crystal & space group & functional & longitudinal speed of sound [km s⁻¹] \\
\hline
HgAu$_{2}$Sm$_{2}$ & P4/mbm & ML-r²SCAN & 3.1 \\
Mo$_{5}$InMg$_{6}$ & Cmmm & ML-r²SCAN & 5.3 \\
CdCr$_{2}$Se$_{4}$ & C2/m & ML-r²SCAN & 4.1 \\
Co$_{6}$Nb$_{6}$TiP$_{4}$ & P$\bar{4}$m2 & ML-r²SCAN & 7.0 \\
AlAg$_{2}$V$_{3}$ & P4/mmm & ML-r²SCAN & 5.0 \\
Sr2VN3 & Cmcm & ML-r²SCAN & 5.9 \\
Ni$_{3}$P$_{2}$Ru$_{2}$Au$_{8}$ & I422 & ML-r²SCAN & 4.0 \\
InRhZr$_{4}$ & P4/mmm & ML-r²SCAN & 4.8 \\